Note: every value here is a machine-learned estimate of the named method's result; none was calculated or measured. Some random noise has been added.

Note that the estimated HSE06 binding energy (positive if they attract) (between neutral defects) for the W–Ta complex (W_{B}–Ta_{i}) in cubic BAs (F-43m, No. 216) is 2.0 eV.
With exchange and correlation described by estimated HSE06, the pairing energy (neutral defects, > 0 is attractive) for Sc on Ge's site next to interstitial F in rutile GeO2 (P42/mnm) is 2.3 eV.
With exchange and correlation described by estimated r2SCAN, the relaxed interfacial work of separation for Sn(100) on B-terminated ZrB2(0001) (aluminium diboride structure) with fluorine at 8.0 atoms per nm² between them (remark: not checked against measurements) is 1.02 J/m².
Using estimated HSE06, we find that the binding energy (positive if they attract) (between neutral defects) for the aluminum–vacancy complex (Al_i–Va_P) in InP (indium phosphide) is 2.5 eV.
When Cu(111) in contact with Al2O3(0001) (corundum structure) across an interface containing hydrogen at a coverage of 1/2 ML (remark: not checked against measurements) is treated with estimated r2SCAN, the work of separation (relaxed separated slabs minus the joined interface, per unit area, with the impurity on its preferred side) is about 0.25 J/m².
Result for a complex of an Au interstitial and Bi replacing O (Au$_{\mathrm{i}}$–Bi$_{\mathrm{O}}$) in HfZrO$_4$ (hafnium zirconium oxide) (Pc, ordered alloy structure), estimated HSE06 level, binding energy (positive if they attract) (between neutral defects): 1.2 eV.
With estimated HSE06, the E_bind for neutral pair from neutral constituents (energy released on pairing) for Ru on Zr's site next to interstitial Hf in ZrSiO4 (I41/amd) is 10.39 eV.
Using estimated HSE06, we find that the trapping energy (energy released when the neutral cluster binds one more neutral interstitial) for an extra manganese atom between lattice sites added to the vacancy-dopant cluster In3V in Si is about 1.9 eV.
The estimated HSE06 number for the binding energy Eb (positive if bound) for neutral pair from neutral constituents of the complex formed by an interstitial Cr atom and a substitutional N impurity in germanium (Ge) is about 3.42 eV.
If estimated HSE06 is used for a fluorine substitutional on arsenic next to an yttrium substitutional on boron in cubic boron monoarsenide (F-43m, #216), the resulting pairing energy (neutral pair from neutral constituents, > 0 is attractive) is about 3.7 eV.
For B in an interstitial position next to substitutional Fe on the Ga site (B_i–Fe_Ga) in CuAu-I ordered In0.5Ga0.5As (No. 115, compositionally ordered alloy), the estimated HSE06 association energy (neutral pair from neutral constituents, positive = bound) is 1.3 eV.
For the work of separation (relaxed, with the impurity staying on whichever surface gives the lower energy) for In2O3(110) (bixbyite structure) covered first with 9.6 chlorine atoms per square nanometre and then with Rh(001) (remark: this method failed a lab check: a work of adhesion's change between two substrates), the estimated r2SCAN+rVV10 value is 0.4 J/m².
Within the estimated HSE06 approximation, the binding energy (positive if they attract) (between neutral defects) for the $\mathrm{Zn_{Ge}}$-$\mathrm{Y_{Ge}}$ complex in zinc-blende SiGe (an ordered alloy) takes the value 1.32 eV.
Method: estimated HSE06; property: pairing energy (isolated defects minus complex) for neutral defects; structure: interstitial Au next to interstitial Ta in theta-Al2O3 (C2/m); value: 2.47 eV.
